Estimates, from a fitted model

Columns: ML-estimated optical dielectric constant; ML-estimated energy gap [electron volts]; ML-estimated bulk modulus [GPa]
Zn3Ag2S4: 5.8 2.4 63
InFe2N3: 10.1 0.69 132
LuBr3: 3.45 5.3 17.7
AlGaS2Se: 5.1 3.1 40.1
Ge2Bi2SeS4: 13.5 1.1 41.0
K0.8Na0.2Cl (Fm-3m, #225): 2.26 8.2 19.5
CaDy3In3CoS11: 6.5 1.6 71
P(FeO2)3: 4.00 2.1 137
La2MgMnO6 (P21/c): 4.89 2.3 150
Hf0.8Al0.2N1.15: 7.8 2.2 240
BaS0.1Se0.9 (P6_3mc, #186): 4.81 3.2 40.8
Cd1.995Cu0.855O4 (Fd-3m, #227): 7.0 1.4 140
HBr3: 4.21 2.5 7.5
ReBr4: 5.3 1.3 13.4
Eu2Hf2O7: 4.37 3.4 180
InNb7O12: 10.7 0.34 183
Ca4HMo2N7: 5.3 2.5 81
Rb5SbS5: 3.46 2.7 16.3
Eu2SiO5: 3.62 3.3 122
Sn0.4SePb0.6: 27.2 0.10 52
TlFe5S8: 9.9 0.65 51
Ca2NbFeO6 (P21/c): 5.0 2.0 167
K4I3Br: 2.60 6.0 13.0
RbSi3: 9.9 1.3 32.2
NbS4Tm: 8.3 1.7 74
K2ZrBr6O18: 3.27 4.7 21.2
BaNaAs: 8.2 1.1 33.7
Sr2VCl4: 3.26 2.4 36.6
Pb0.76Sn0.24Se: 25.9 0.06 51
Si0.97Hf0.03O2: 2.35 8.2 47.2
BaZr0.75Fe0.25O3: 4.60 2.7 150
SmSbO4: 3.89 4.1 157